A substitutional C impurity at the N site in LaCeN₂I [P2₁/m] was studied in ML-r²SCAN with HSE06 band edges (remark: further charges may be stable), where its acceptor ionization energy (0/-) equals 1.3 eV.
Within ML-DFT (r2SCAN), the (101̄3) surface of SmNp₂N₃ [P3̄m1] is found to have a work function Φ of 2.5 eV.